Properties predicted by machine learning for possibly hypothetical materials (not simulated directly).

[ML-r2SCAN meta-GGA] 48.2ZrO2-17.6La2O3-34.1TiO2 glass (mol%) (remark: a learned potential made the glass): static dielectric constant = 24.6
[ML-r2SCAN meta-GGA] 52.1Ga2O3-34.7SnO2-13.2In2O3 glass (mol%) (remark: a learned potential made the glass): static dielectric constant = 13.0